1. ZnFe5O9 in P21/c, (11-1) face: ML-RPBE OH adsorption energy (RPBE) 0.77 eV
2. Ca6RuBi2 in P21/c, (001) face: ML-r²SCAN O adsorption energy (r2SCAN) -2.53 eV
3. Li3Zn3Sn2 in R3m, (0001) face: ML-r²SCAN H adsorption energy (r2SCAN) 0.14 eV
4. Mg2PtIn in P4/mmm, (111) face: ML-r²SCAN r2SCAN Ead(H2O) -0.64 eV
5. Sr15Sb2Ir4 in R-3m, (10-17) surface: ML-RPBE ΔE_O (RPBE) -2.11 eV
6. Ti2NiPd in Pmm2, (001) face: ML-RPBE ΔE_N (RPBE) -1.85 eV
7. SrCo5 in Pnma, (101) face: an ML model of the study of adsorption in HSE06+D4 (starting from r2SCAN's structures) NH3 adsorption energy (HSE06+D4) -0.85 eV
8. SiTi2Ga4 in I4/mmm, (101) surface: an ML model of the study of adsorption in HSE06+D4 (starting from r2SCAN's structures) CO adsorption energy (HSE06+D4) -1.48 eV
9. ThAu2InSb in P4/nmm, (101) face: ML-RPBE ΔE_H (RPBE) -0.22 eV
10. RhGe in P21/c, (011) surface: ML-r²SCAN r2SCAN Ead(OH) -0.17 eV
11. CaCr2O4(AsO4)2 in P21/c, (010) surface: ML-r²SCAN F adsorption energy (r2SCAN) 1.49 eV
12. K2CuSnO4 in I-4, (110) face: an ML model of the study of adsorption in HSE06 (starting from r2SCAN's structures) Ead of H using HSE06 -1.32 eV
13. In in P63/mmc, (10-11) face: ML-r²SCAN F adsorption energy (r2SCAN) -0.66 eV
14. CaZnAl3 in I4mm, (112) face: ML-BEEF-vdW, on RPBE's structures H adsorption energy (BEEF-vdW) -0.24 eV
15. Cr2Si in Pm, (001) face: ML-r²SCAN N adsorption energy (r2SCAN) -1.40 eV
16. Ca2Al3SiAu in Amm2, (160) face: ML-RPBE CO adsorption energy (RPBE) -0.72 eV